Approximate values from a learned model for materials that may not exist.

ML-r2SCAN meta-GGA run on As (C2/c) finished: net magnetization = 0.000 μ_B/atom
ML-r2SCAN+rVV10 run on HgBe7Te8(100) (F-43m, no. 216), from the bulk band edges finished: electron affinity (EA) = 3.30 eV